Predictions of a model fitted to DFT for possibly hypothetical materials:

La3GaTe6 in Cmc21, No. 36 was studied in ML-r2SCAN+rVV10, where its estimated dE_g^dir/d ln V equals 1.80 eV. K3Cr5Ag5F24 in I-4, No. 82 was studied in ML-r2SCAN+U, where its estimated dE_g^dir/d ln V equals 0.31 eV. C12H16CuN2O8 in P-1, No. 2 was studied in ML-r2SCAN+rVV10, where its estimated dE_g^dir/d ln V equals 0.47 eV. Within ML-r2SCAN, Ag16Ga7Al8AsS32 in I-4 is found to have an estimated dE_g^dir/d ln V of -0.58 eV. Within ML-r2SCAN, Pb3Yb4O12 in P-1, No. 2 is found to have an estimated dE_g^dir/d ln V of -2.29 eV. Sr2Cr2O7 in P-1, No. 2 was studied in ML-r2SCAN+U+rVV10, where its estimated dE_g^dir/d ln V equals 0.17 eV. CsRb7Sr2Te6 in C2, No. 5 was studied in ML-r2SCAN+rVV10, where its estimated dE_g^dir/d ln V equals -1.68 eV. Within ML-r2SCAN+rVV10, C16H12Cl2CoP8 in P-1, No. 2 is found to have an estimated dE_g^dir/d ln V of 0.45 eV. Within ML-r2SCAN+rVV10, ordered Ca0.8Sr0.2O in R-3m, No. 166 is found to have an estimated dE_g^dir/d ln V of 0.86 eV. MgSc3VS8 in R3m, No. 160 was studied in ML-r2SCAN, where its estimated dE_g^dir/d ln V equals 0.90 eV. KInO2 in R-3m was studied in ML-r2SCAN, where its estimated dE_g^dir/d ln V equals -6.05 eV. Within ML-r2SCAN+U, Ag6NiCl8 in R-3, No. 148 is found to have an estimated dE_g^dir/d ln V of 0.18 eV. Within ML-r2SCAN, RaSrMgP2 in Cmc21 is found to have an estimated dE_g^dir/d ln V of 1.74 eV. Within ML-r2SCAN+rVV10, AgMgSiTe3 in P-31m, No. 162 is found to have an estimated dE_g^dir/d ln V of 0.35 eV. RbSrPS4 in P1, No. 1 was studied in ML-r2SCAN+rVV10, where its estimated dE_g^dir/d ln V equals 1.40 eV. P10F10N4OS in P-1 was studied in ML-r2SCAN+rVV10, where its estimated dE_g^dir/d ln V equals 0.64 eV. Within ML-r2SCAN, Ga4SnO8 in C2/m is found to have an estimated dE_g^dir/d ln V of -7.97 eV. Within ML-r2SCAN+rVV10, Si8H8Cl2N4Cd in Ccce, No. 68 is found to have an estimated dE_g^dir/d ln V of 1.47 eV. SrLaAuS3 in Cmcm, No. 63 was studied in ML-r2SCAN+rVV10, where its estimated dE_g^dir/d ln V equals -1.90 eV. Within ML-r2SCAN, Al2MoO5 in C2/m, No. 12 is found to have an estimated dE_g^dir/d ln V of 0.20 eV. KAg2GaF6 in P21/c was studied in ML-r2SCAN+rVV10, where its estimated dE_g^dir/d ln V equals 0.25 eV. Within ML-r2SCAN, RaVO2(PO4) in P21/c, No. 14 is found to have an estimated dE_g^dir/d ln V of -0.88 eV. SrBi2Al4O12 in I4/m, No. 87 was studied in ML-r2SCAN, where its estimated dE_g^dir/d ln V equals -5.52 eV.